Surrogate-model predictions for possibly hypothetical materials (not calculations)

With ML-HSE06, we obtain for Fe8V7O28(NO4) (I-42m) a predicted band gap of 3.0 eV.
Calculations on Tl2PaI4Br2 (C2/m) with ML-HSE06 yield a predicted band gap of 2.8 eV.
Calculations on Pm2O3 (C2/m) with ML-HSE06 (remark: 4f levels left out) yield a predicted band gap of 5.3 eV.
Calculations on PbZrO3 (lead zirconate) (P4mm) with ML-HSEsol yield a predicted band gap of 3.3 eV.
Calculations on CrVBO5 (C2/c) with ML-G0W0 with spin-orbit coupling yield a predicted band gap of 1.8 eV.
Calculations on ordered CuGaGe0.5Si0.5Se4 (P1) with ML-HSE06 yield a predicted band gap of 1.9 eV.
Calculations on KNdCr2O8 (Pna21) with ML-HSE06 (remark: 4f levels left out) yield a predicted band gap of 4.0 eV.
Calculations on Li4CrHfO6 (C2) with ML-HSE06 yield a predicted band gap of 2.4 eV.
Calculations on SrLa2MnO6 (C2/c) with ML-GW (G₀W₀@r²SCAN) yield a predicted band gap of 3.9 eV.
Calculations on NaLi6BiO6 (R-3m) with ML-HSE06 yield a predicted band gap of 3.4 eV.
Calculations on AgPd4O5 (P42/m) with ML-HSE06 yield a predicted band gap of 0.2 eV.
Calculations on C10H6N2O4S (P-1) with ML-HSE06 yield a predicted band gap of 2.6 eV.